monolayer TiS$_3$ contacted by NbC(100) by ML-r2SCAN+rVV10 with HSE06 band edges (remark: this method failed a lab check) => n-type Schottky barrier height 0.1 eV
monolayer MoTe$_2$ contacted by Ga(010) by ML-r2SCAN+rVV10 with HSE06 band edges (remark: this method failed a lab check) => n-type Schottky barrier height 0.6 eV
monolayer TiS$_3$ contacted by ZrTe$_2$ by ML-r2SCAN+rVV10 with HSE06 band edges (remark: this method failed a lab check) => n-type Schottky barrier height 0.4 eV
monolayer SnS contacted by VTe$_2$ by ML-r2SCAN+rVV10 with HSE06 band edges (remark: this method failed a lab check) => n-type Schottky barrier height 1.6 eV
monolayer PdSe$_2$ contacted by TiN(100) by ML-r2SCAN+rVV10 with HSE06 band edges (remark: this method failed a lab check) => n-type Schottky barrier height 0.7 eV
monolayer SnS2 on TaC(100) by ML-r2SCAN+rVV10 with HSE06 band edges (remark: this method failed a lab check) => n-type Schottky barrier height 0.1 eV
monolayer ZrSe$_2$ contacted by Cu(100) by ML-r2SCAN+rVV10 with HSE06 band edges (remark: this method failed a lab check) => n-type Schottky barrier height 0.2 eV
monolayer Bi2Te3 on Ir(111) by ML-r2SCAN+rVV10 with HSE06 band edges (remark: this method failed a lab check) => n-type Schottky barrier height -0.6 eV
monolayer HfS$_2$ contacted by Nb(110) by ML-r2SCAN+rVV10 with HSE06 band edges (remark: this method failed a lab check) => n-type Schottky barrier height 0.4 eV
monolayer HfS$_2$ contacted by Ru(11-20) by ML-r2SCAN+rVV10 with HSE06 band edges (remark: this method failed a lab check) => n-type Schottky barrier height 0.6 eV
monolayer WSSe (Se side down) contacted by Cu$_3$Au(111) by ML-r2SCAN+rVV10 with HSE06 band edges (remark: this method failed a lab check) => n-type Schottky barrier height 0.9 eV
monolayer MoSe$_2$ contacted by In(101) by ML-r2SCAN+rVV10 with HSE06 band edges (remark: this method failed a lab check) => n-type Schottky barrier height 0.4 eV
monolayer h-BN on Re(0001) by ML-r2SCAN+rVV10 with HSE06 band edges (remark: this method failed a lab check) => n-type Schottky barrier height 2.2 eV
monolayer antimonene on Ru(0001) by ML-r2SCAN+rVV10 with HSE06 band edges (remark: this method failed a lab check) => n-type Schottky barrier height 0.9 eV
monolayer MoS$_2$ contacted by Zr(10-10) by ML-r2SCAN+rVV10 with HSE06 band edges (remark: this method failed a lab check) => n-type Schottky barrier height 0.9 eV
monolayer ZrNCl contacted by CoSi$_2$(110) by ML-r2SCAN+rVV10 with HSE06 band edges (remark: this method failed a lab check) => n-type Schottky barrier height 0.3 eV
monolayer Bi2Te3 on Td-WTe2 by ML-r2SCAN+rVV10 with HSE06 band edges (remark: this method failed a lab check) => n-type Schottky barrier height -0.3 eV
monolayer GeS contacted by RuO$_2$(110) by ML-r2SCAN+rVV10 with HSE06 band edges (remark: this method failed a lab check) => n-type Schottky barrier height 1.5 eV
monolayer PbI$_2$ contacted by Bi(01-12) by ML-r2SCAN+rVV10 with HSE06 band edges (remark: this method failed a lab check) => n-type Schottky barrier height -0.1 eV
monolayer SnS contacted by TaC(100) by ML-r2SCAN+rVV10 with HSE06 band edges (remark: this method failed a lab check) => n-type Schottky barrier height 0.5 eV
monolayer Sb$_2$Te$_3$ contacted by Ag(110) by ML-r2SCAN+rVV10 with HSE06 band edges (remark: this method failed a lab check) => n-type Schottky barrier height -0.3 eV
monolayer arsenene contacted by Au(100) by ML-r2SCAN+rVV10 with HSE06 band edges (remark: this method failed a lab check) => n-type Schottky barrier height 0.7 eV
monolayer SnO on Cu3Au(111) by ML-r2SCAN+rVV10 with HSE06 band edges (remark: this method failed a lab check) => n-type Schottky barrier height 1.5 eV
monolayer GaS contacted by Sc(0001) by ML-r2SCAN+rVV10 with HSE06 band edges (remark: this method failed a lab check) => n-type Schottky barrier height 1.6 eV